Q: What does ML-r2SCAN+rVV10 with HSE06 band edges give for trigonal SiO2 (01-11) contacted by pyrochlore Bi2Ir2O7 (111) (remark: this method failed a lab check)?
A: The electron barrier is 3.9 eV.

Q: What does ML-r2SCAN+rVV10 with HSE06 band edges give for orthorhombic Zn2SnO4 (001) [spinel (100)] contacted by cubic SrPd2 (100) (remark: this method failed a lab check)?
A: The electron barrier is -0.1 eV.

Task: estimate the ML-r2SCAN+rVV10 with HSE06 band edges result for rhombohedral SmSI (0001) contacted by tetragonal YSi2 (101) (remark: this method failed a lab check; 4f levels left out).
Answer: electron barrier 0.2 eV

Task: estimate the ML-r2SCAN+rVV10 with HSE06 band edges result for columbite MgNb2O6 (100) contacted by cubic MgAu (100) (remark: this method failed a lab check).
Answer: electron barrier 0.6 eV